La10Ti12Cu2Mo3Au9 (space group #123), Mo/Au site exchange, charge: 0 | ML-DFT (r2SCAN) | defect formation energy E_form of a closely spaced antisite pair 0.9 eV